According to ML-r²SCAN+rVV10 with HSE06 band edges, I on Te's site in Sr3Mg10Cd5Te18 [Fmm2] (remark: further charges may be stable) has a transition level above valence band (+1/0) of 2.33 eV.

According to ML-hybrid DFT (HSE06), interstitial H in SnO2 [P42/mnm] (remark: further charges may be stable) has a transition level above valence band (+1/0) of 2.84 eV.

According to ML-hybrid DFT (HSE06), Y_i in Y2MnS4 [Cmc21] (remark: further charges may be stable) has a transition level above valence band (+1/0) of 2.10 eV.

According to ML-hybrid DFT (HSE06), O_N in C28H16Cu2FeN12 [P-1] (remark: further charges may be stable) has a transition level above valence band (+1/0) of 1.75 eV.

At the ML-hybrid DFT (HSE06) level, F_S in hexaindium heptasulfide [P21/m] (remark: further charges may be stable) shows a transition level above valence band (+1/0) of 0.75 eV.

According to ML-hybrid DFT (HSE06), Cr_Zn in Mg3ZnTe4 [P-43m] (remark: further charges may be stable) has a transition level above valence band (+1/0) of 0.28 eV.

At the ML-hybrid DFT (HSE06) level, F_Te in Ag2CdGeTeSe3 [Cm] (remark: further charges may be stable) shows a transition level above valence band (+1/0) of 0.71 eV.

At the ML-hybrid DFT (HSE06) level, O_Se in RhSbSe [P213] (remark: further charges may be stable) shows a transition level above valence band (+1/0) of 0.01 eV.

According to ML-r²SCAN with HSE06 band edges, Br_Se in TlPt2Se3 [P-3m1] (remark: further charges may be stable) has a transition level above valence band (+1/0) of 0.59 eV.

According to ML-r²SCAN with HSE06 band edges, Sb on P's site in BaP10 [Cmc21] (remark: further charges may be stable) has a transition level above valence band (+1/0) of 0.31 eV.

According to ML-hybrid DFT (HSE06), V_O in calcium thorium phosphate [Pmmn] (remark: further charges may be stable) has a transition level above valence band (+1/0) of 2.79 eV.

At the ML-r²SCAN with HSE06 band edges level, F_O in barium digermanate [Cmce] (remark: further charges may be stable) shows a transition level above valence band (+1/0) of 3.89 eV.